At the ML-r2SCAN and HSE06 level, SrCdAsF (space group P4/nmm) shows an ε(0) of 17.